# Estimates from a network trained on simulations (not first-principles results)

With ML-r2SCAN + spin-orbit coupling, we obtain for Se4SnSr3 (Pmm2) a valence spin splitting of 36.7 meV.

With ML-r²SCAN, we obtain for Zr6AlS2 (P-62m) an interband ε2 (5 eV) of 8.1.

Calculations on Al3C3N7Si3Th3 (I212121) with ML-r²SCAN yield a predicted least direct gap of 1.7 eV.

Calculations on Cl2Cs2MnO6V2 (Cmm2) with ML-r2SCAN+U and HSE06 yield a highest polar longitudinal frequency of 1040 cm-1.